Machine-learning estimates, not calculations

We ran estimated HSE06 on a nearest-neighbor pair of a titanium atom occupying a hafnium site and niobium at a hafnium site in monoclinic HfO2 (remark: shallow levels aren't counted) and found that its transition level below conduction band (-2/-3) is 0.2 eV.